These calculated values have been blurred a little, so none is exact.

The association energy (energy cost of separating the pair) for neutral defects obtained with approximate HSE06 for a defect pair of Bi at a substitutional site and a Si self-interstitial (Bi_Si–Siᵢ) in Si-I is 0.43 eV.
For a system consisting of N on O's site next to interstitial Cu in monoclinic HfO2 (P21/c), the approximate HSE06 association energy (energy cost of separating the pair) for neutral defects is 4.3 eV.
With approximate HSE06, the association energy (energy cost of separating the pair) for neutral defects for a defect pair of substitutional F on the O site and substitutional Y on the Ti site (FO–YTi) in anatase (TiO₂) is 2.84 eV.
Entry for Al on Si's site next to Ti on Si's site in 4H-SiC (P63mc) (remark: a level of Al_Si(0) may be missing): approximate HSE06 association energy (energy cost of separating the pair) for neutral defects = 0.20 eV.
In the case of a defect pair of substitutional Hf on the Al site and substitutional Mg on the Al site (HfAl–MgAl) in theta-Al₂O₃, the association energy (energy cost of separating the pair) for neutral defects from approximate HSE06 is 5.82 eV.
When a defect pair of substitutional F on the S site and substitutional F on the S site (FS–FS) in 2H-MoS₂ (P6₃/mmc) is treated with approximate HSE06, the association energy (energy cost of separating the pair) for neutral defects is about 0.49 eV.
This section concerns C on Al's site next to Cl on O's site in α-Al2O3 (R-3c) (remark: C_Al–Cl_O can rearrange into a lower defect), whose association energy (energy cost of separating the pair) for neutral defects in approximate HSE06 is about 5.03 eV.
Note on a defect pair of substitutional S on the O site and substitutional Si on the Hf site (SO–SiHf) in monoclinic HfO₂ (P2₁/c) (remark: a level of S_O–Si_Hf may be missing): association energy (energy cost of separating the pair) for neutral defects with approximate HSE06 is about 1.7 eV.
If you need the association energy (energy cost of separating the pair) for neutral defects for a defect pair of substitutional Al on the Ga site and substitutional C on the O site (AlGa–CO) in beta-Ga₂O₃, approximate HSE06 gives about -0.16 eV.
In the approximate HSE06 description of a defect pair of substitutional Sc on the Si site and an O interstitial (Sc_Si–Oᵢ) in 4H-SiC, the association energy (energy cost of separating the pair) for neutral defects is 1.48 eV.
The association energy (energy cost of separating the pair) for neutral defects that approximate HSE06 assigns to a defect pair of substitutional B on the Si site and substitutional N on the O site (BSi–NO) in alpha-quartz SiO₂ (P3₂21) is about 2.00 eV.
The approximate HSE06 result for the association energy (energy cost of separating the pair) for neutral defects of a defect pair of substitutional Sr on the Hf site and a Li interstitial (Sr_Hf–Liᵢ) in monoclinic HfO₂ (remark: the host may rearrange around Sr_Hf(0)) is about 4.77 eV.
For Zr on Al's site next to a vacancy of Al in wurtzite AlN (P63mc) (remark: v_Al can rearrange into a lower defect), the association energy (energy cost of separating the pair) for neutral defects expected from approximate HSE06 is about 4.20 eV.
In this work, the association energy (energy cost of separating the pair) for neutral defects for a defect pair of substitutional B on the Ga site and a H interstitial (B_Ga–Hᵢ) in wurtzite GaN (P6₃mc) at the approximate HSE06 level is 1.91 eV.
The value we adopt for the approximate HSE06 association energy (energy cost of separating the pair) for neutral defects of a defect pair of substitutional B on the Si site and substitutional C on the O site (BSi–CO) in alpha-quartz SiO₂ is about 3.51 eV.
